Surrogate-model predictions

{"formula": "Pnma CaSnO3(010) on I-42d MgGeP2(001)", "xc": "ML-predicted r2SCAN+rVV10", "work per unit area to separate the interface into two free surfaces [J/m2]": 2.3}
{"formula": "Pbcm CaNb2O4(010) on P21 HfZrO4(10-2) [ferroelectric hafnia (210)]", "xc": "ML-predicted r2SCAN+rVV10", "work per unit area to separate the interface into two free surfaces [J/m2]": 1.8}
{"formula": "hexagonal Nb2AlC (0001) deposited on trigonal MgBr2 (0001)", "xc": "ML-predicted r2SCAN+rVV10", "remark": "this method failed a lab check: work of separation", "work per unit area to separate the interface into two free surfaces [J/m2]": 0.3}
{"formula": "tetragonal CaHCl (001) deposited on orthorhombic NaMgF3 (010)", "xc": "ML-predicted r2SCAN+rVV10", "work per unit area to separate the interface into two free surfaces [J/m2]": 0.4}
{"formula": "hexagonal Cr2AlC (0001) deposited on tetragonal SeO2 (100)", "xc": "ML-predicted r2SCAN+rVV10", "remark": "this method failed a lab check: work of separation", "work per unit area to separate the interface into two free surfaces [J/m2]": 2.9}
{"formula": "V(110) on TiAl-ended Ti3AlN(111) (antiperovskite structure)", "xc": "ML-predicted r2SCAN+rVV10", "remark": "this method has passed no lab check, and failed one on pairs that react", "reversible work per unit area to separate the interface into two free surfaces [J/m2]": 4.9}
{"formula": "Pm-3m LaCd(111) on Pm-3m LaZn(111)", "xc": "ML-predicted r2SCAN+rVV10", "work per unit area to separate the interface into two free surfaces [J/m2]": 2.2}
{"formula": "cubic PrPt2 (110) deposited on orthorhombic Ca3AsN (100)", "xc": "ML-predicted r2SCAN+rVV10", "remark": "this method failed a lab check: work of separation", "work per unit area to separate the interface into two free surfaces [J/m2]": 1.9}
{"formula": "cubic Fe (100) deposited on cubic RuAl (110)", "xc": "ML-predicted r2SCAN+rVV10", "work per unit area to separate the interface into two free surfaces [J/m2]": 3.9}
{"formula": "R-3m RbLaO2(0001) on Pnma GeS(100)", "xc": "ML-predicted r2SCAN+rVV10", "work per unit area to separate the interface into two free surfaces [J/m2]": 0.2}
{"formula": "tetragonal TaNi2 (112) deposited on cubic TiN (100)", "xc": "ML-predicted r2SCAN+rVV10", "work per unit area to separate the interface into two free surfaces [J/m2]": 2.6}
{"formula": "cubic Pt (100) deposited on rhombohedral RbSmS2 (10-11)", "xc": "ML-predicted r2SCAN+rVV10", "remark": "this method failed a lab check: work of separation", "work per unit area to separate the interface into two free surfaces [J/m2]": 1.4}
{"formula": "Fm-3m CeO2(111) on P-3m1 Nd2O2S(0001)", "xc": "ML-predicted r2SCAN+rVV10", "work per unit area to separate the interface into two free surfaces [J/m2]": 2.3}
{"formula": "Tl(0001) on TiO2(101) (rutile structure)", "xc": "ML-predicted r2SCAN+rVV10", "remark": "this method failed a lab check: a work of adhesion's change between two substrates", "reversible work per unit area to separate the interface into two free surfaces [J/m2]": 0.6}
{"formula": "rhombohedral RbDyO2 (10-14) deposited on SiO2 (110) (I-42d)", "xc": "ML-predicted r2SCAN+rVV10", "work per unit area to separate the interface into two free surfaces [J/m2]": 2.1}
{"formula": "cubic LaPd3 (111) deposited on cubic CuI (110)", "xc": "ML-predicted r2SCAN+rVV10", "remark": "this method failed a lab check: work of separation", "work per unit area to separate the interface into two free surfaces [J/m2]": 1.3}